Estimates, from a fitted model

ML-estimated enthalpy of formation ΔH_f [eV/atom]
LiAlIr: -0.65
Ta2ZnC: -0.47
Cu3PTe4: -0.09
CeBrO: -3.29
Rb2Zn3S4 (#72): -1.20
Gd2Te (P6/mmm): -1.14
CeS4 (#63): -1.36
Mg3Ta: 0.09
Ta4N3: -1.07
Sn3MnS10C10: 0.11
Tm2Zn2O5: -2.99
La2O2P2 (#12): -2.60
RbGe12Ir4 (#204): -0.25
HfSb: -0.73
RbHgCl3: -1.41
GdV0.1Co0.9O2.968: -2.66